Surrogate-model predictions for possibly hypothetical materials (not simulated directly)

When orthorhombic La3PbN2 (Pmmn) is calculated with ML-r2SCAN+rVV10, the total DOS at the Fermi energy is 0.426 per eV per atom.